Values estimated by a neural network for known or invented materials (not first-principles results).

Compound	Symmetry	Functional	Remark	Result
tungsten(110)/graphite-structured carbon(0001) interface	-	ML-r2SCAN+rVV10	this method failed a lab check	interfacial work of separation 0.83 J m-2
Cmcm ZrSi2(010) on R-3 MgPSe3(0001)	-	ML-r2SCAN+rVV10	this method failed a lab check	interfacial work of separation 1.58 J m-2
PrP₃O₉·3H₂O	P6̄	ML-r2SCAN+rVV10	-	bulk modulus B 45.1 GPa
amorphous As34Si9Te43Se14	-	ML-r2SCAN+D3	a learned potential made the glass	predicted electronic gap not counting tail states 1.22 eV
Nb₆ZnIn	Cmmm	ML-DFT-r2SCAN	-	predicted energy band gap 0.00 eV
glassy Co₆₈Ta₁₄P₁₈	-	ML-DFT-r2SCAN	a learned potential made the glass; the modulus is about 15% above a fully relaxed glass's	tensile modulus 178 GPa
Na3Cr3Si2Se2S8	Pccm	ML-HSE06+D3	-	E_form -1.04 eV atom⁻¹
SrCu9Sn4	I4/mcm	ML-DFT-r2SCAN	-	ωp 3.17 eV